Mg2MnAlSe5 (No. 8)
functional: ML-HSE
predicted bandgap: 0.08 eV

a-Ge0.36Sb0.28Se0.36
functional: ML-r²SCAN
remark: a learned potential made the glass
DC dielectric constant: 27.6

amorphous SiO2/HfO2 gate stack with 75% Al–25% Gd oxide dipole layer
functional: ML-r²SCAN
remark: a learned potential made the glass; this method failed a lab check; the HfO2 is largely crystalline
threshold voltage shift: -0.046 V

Ga0.4375In0.5625P/Al0.8125Ga0.1875As0.4375Sb0.5625 heterojunction, pseudomorphic on InP(001)
functional: ML-HSE06 with spin–orbit coupling
remark: this method failed a lab check
conduction band step from In0.5625Ga0.4375P to Al0.8125Ga0.1875As0.4375Sb0.5625: 0.53 eV

Zr3Si2 (No. 127), (100) surface plane
functional: ML-r²SCAN
surface energy σ: 2.13 J m⁻²

PrCu2Ga3 (No. 26), (110) surface plane
functional: ML-r²SCAN
work function φ: 3.76 eV

ML PdSe2/PdTe2
functional: ML-r2SCAN+rVV10
ideal work of separation (unrelaxed): 0.30 J m⁻²

a-Zr0.48Al0.42Hf0.1O1.79
functional: ML-r2SCAN+rVV10
remark: a learned potential made the glass
Young's modulus of elasticity: 147 GPa

full-Heusler Co2FeAl(110)/spinel ZnCr2O4(110)
functional: ML-r2SCAN+rVV10 with HSE06 band edges
remark: this method failed a lab check
Schottky barrier Φn: 2.16 eV

WSc on top of amorphous SiO2
functional: ML-r²SCAN
remark: a learned potential made the glass
work of separation W_sep without relaxation: 3.27 J m⁻²

Hf5Te4 (No. 87)
functional: ML-r²SCAN
average linear thermal expansion coefficient at 300 K: 10.9 ×10⁻⁶ K⁻¹

ordered RbBr0.5Cl0.5 (No. 166)
functional: ML-HSE
optical permittivity ε_opt: 2.34

Hf3W on top of amorphous Al2O3, interfacial oxygen 2 nm⁻²
functional: ML-r²SCAN
remark: a learned potential made the glass; this method failed a lab check
effective work function of the metal on the dielectric: 3.67 eV

amorphous silicon boron oxynitride (B/(Si+B) = 0.49, N/(N+O) = 0.5)
functional: ML-r²SCAN
remark: a learned potential made the glass
DC dielectric constant: 5.08

orthorhombic ScAlN2(110) [wurtzite (10-10)]/trigonal TiS2(0001) heterostructure
functional: ML-r2SCAN+rVV10 with HSE06 band edges
valence band step from TiS2 to ScAlN2: -0.40 eV

amorphous strontium silicon lanthanum oxynitride (Si/(Sr+Si+La) = 0.3, La/(Sr+Si+La) = 0.16, N/(N+O) = 0.22)
functional: ML-r²SCAN
remark: a learned potential made the glass
predicted energy gap including band tails: 2.55 eV

Y2CuHfO6 (No. 26)
functional: ML-r²SCAN
predicted bandgap: 1.00 eV

CaHf0.75Ge0.25O3/Ba0.5Sr0.5HfO3 on SrHf0.75Ti0.25O3(001)
functional: an ML model of a dielectric-dependent hybrid with spin–orbit coupling
remark: this method failed a lab check
valence band step from Ba0.5Sr0.5HfO3 to CaHf0.75Ge0.25O3: 0.10 eV

Zn0.4375Mg0.5625Se/Al0.25Ga0.75As0.625P0.375 on In0.375Al0.625As(001)
functional: ML-HSE06 with spin–orbit coupling
remark: this method failed a lab check
conduction band step from Zn0.4375Mg0.5625Se to Al0.25Ga0.75As0.625P0.375: -0.09 eV

GaVO4 (No. 63), F(O)
functional: ML-r2SCAN with HSE06 band edges
remark: further charges may be stable
(+1/0) level relative to the valence band maximum: 2.98 eV

a-Si0.53B0.33Al0.14O1.765
functional: ML-r2SCAN+rVV10
remark: a learned potential made the glass
density ρ: 2.14 g/cm³

cubic PbSe(100)/cubic InP(110) heterostructure
functional: ML-r2SCAN+rVV10 with HSE06 band edges
valence band step from InP to PbSe: 0.53 eV

CsIn4AgSb4Se4 (No. 46)
functional: ML-r2SCAN+rVV10
shear modulus of elasticity: 14.1 GPa

ScB2/Ge(111) metal-semiconductor junction
functional: ML-r2SCAN with HSE06 band edges
remark: this method failed a lab check
Schottky barrier Φn: 0.47 eV